Learned estimates of DFT results for materials that may not exist (not calculations).

When Rb2NbF7 (space group P4/m) is calculated with ML-r2SCAN shifted to the HSE06 gap, the refractive index at 589 nm is 1.53. We ran ML-r2SCAN shifted to the HSE06 gap on Pb2MgS5 (space group Cmcm) and found that its refractive index at 589 nm is 3.20. When MgMnH2Cl8 (space group C2/m) is calculated with ML-r2SCAN+U+rVV10 shifted to the HSE06 gap, the refractive index at 589 nm is 2.19. We ran an ML model of an independent-particle absorption spectrum (r2SCAN, shifted to HSE06's gap) on emplectite CuBiS2 and found that its refractive index at 589 nm is 4.32. We ran ML-r2SCAN+rVV10 shifted to the HSE06 gap on In4Br3Cl (space group Cmmm) and found that its refractive index at 589 nm is 2.82. We ran ML-r2SCAN+rVV10 shifted to the HSE06 gap on Ca5Sn3S11 (space group C2/c) and found that its refractive index at 589 nm is 2.42. When Na2MnSi2O6 (space group Fdd2) is calculated with ML-r2SCAN+U shifted to the HSE06 gap, the refractive index at 589 nm is 1.59. We ran ML-r2SCAN+rVV10 shifted to the HSE06 gap on C12H6N2S4Pb (space group C2/m) and found that its refractive index at 589 nm is 2.20.